A machine-learned model estimated all of the following values to approximate the stated functional; they are not calculations or measurements. Some random noise has been added.

With surrogate HSE06, the neutral binding energy (referenced to the two isolated neutral defects, positive if pairing is favoured) for an interstitial Co atom and Cu at an interstitial site on neighbouring sites in silicon is 0.35 eV.
The surrogate HSE06 functional places the pair binding energy for a pair of adjacent defects in SiGe (F-43m) comprising a single As atom replacing Ge and Sc at an interstitial site (remark: all defects neutral) at 0.42 eV.
In the case of the nearest-neighbour pair of a substitutional S atom and a single B interstitial in germanium (remark: all defects neutral), the pairwise binding energy from surrogate HSE06 is 3.01 eV.
As for a single Cr interstitial trapped by the dopant-decorated vacancy Bi3V in germanium (remark: all defects neutral), the interstitial-to-cluster binding energy with surrogate HSE06 comes out at about 1.1 eV.
Surrogate HSE06 puts the cluster binding energy (isolated neutral vacancy and dopants minus the neutral cluster) for a single Be2BV defect in Si (Fd-3m) at 3.9 eV.
The short answer is that the surrogate HSE06 defect binding energy (pair and separate parts all uncharged, positive means bound) for Na on the Si sublattice next to a substitutional F atom in silicon is 3.86 eV.
What does surrogate HSE06 give for the complex binding energy (sum of the two neutral formation energies minus that of the neutral pair) of one Cr atom in place of a host Si atom and a single S atom replacing Si side by side in silicon? about 2.23 eV.
The table lists the surrogate HSE06 interstitial trapping energy (energy before capture minus energy after, neutral charge states throughout) for the complex formed when the H interstitial joins the dopant-decorated vacancy Ga4V in silicon as 2.0 eV.
The entry for Si containing Pt at an interstitial site attached to a monovacancy with three Mg substituted in its first shell (remark: all defects neutral) records the surrogate HSE06 interstitial-to-cluster binding energy as 2.79 eV.
Surrogate HSE06 | a defect pair in SiGe (F-43m) with O at an interstitial site next to an interstitial O atom | association energy (energy released on pairing, with all species neutral) | 0.53 eV
In surrogate HSE06, the binding energy (cost of moving the two defects far apart, all species neutral) associated with one Br atom in place of a host Ge atom as a nearest neighbour of W occupying one Ge site in Ge is about 1.8 eV.
The surrogate HSE06 value of the defect-pair binding energy for a defect pair in SiGe, ordered as zinc blende (the real alloy is random) with a single Hf interstitial next to vanadium at an interstitial site (remark: all defects neutral) is about 1.37 eV.
System: the vacancy-dopant cluster MgS2V in silicon; functional: surrogate HSE06; overall cluster binding energy (all species neutral, positive when more stable than the fully separated parts): 8.0 eV.
The short answer is that the surrogate HSE06 pair binding energy (neutral charge states, negative if unbound) for the Sn_Si substitutional defect directly beside an extra Ni atom between lattice sites in silicon is 0.2 eV.
Next is a pair of adjacent defects in Ge comprising Li on the Ge sublattice and Be on a host lattice site, where surrogate HSE06 puts the pair dissociation energy (energy needed to split the neutral pair into isolated neutral defects) at 0.8 eV.
The neutral-interstitial binding energy for the defect in silicon made by adding the H interstitial to a complex of one vacancy and one Sn on adjoining lattice sites, according to surrogate HSE06, is about 2.5 eV.
For a monovacancy with one Te and two Be substituted in its first shell in silicon, surrogate HSE06 gives the cluster binding energy (isolated neutral vacancy and dopants minus the neutral cluster) as 6.2 eV.
